| Compound | Symmetry | Functional | Result |
|---|---|---|---|
| Mn9V18Fe2Ru6 | I4mm, #107 | ML-DFT (r2SCAN) | ħω_p 3.10 eV |
| ScCu | Pm-3m | ML-r²SCAN, from the Fermi surface | mean intraband plasma frequency 5.59 eV |
| Ti2Rh3Zn2 | R-3m | ML-DFT (r2SCAN) | ħω_p 3.72 eV |
| Sr2Ir2Ga | C2/c, #15 | ML-DFT (r2SCAN) | ħω_p 2.52 eV |
| Ba2YAl2Zn3 | Cmcm | ML-DFT (r2SCAN) | ħω_p 2.55 eV |
| Mn3C2O | P6_3/mmc, #194 | ML-DFT (r2SCAN) | ħω_p 2.86 eV |
| Ti2FeGeTe2Se | C2/m | ML-DFT (r2SCAN) | ħω_p 1.66 eV |
| Zn3Bi4Sb2 | P-1, #2 | ML-r²SCAN+rVV10 | ħω_p 3.95 eV |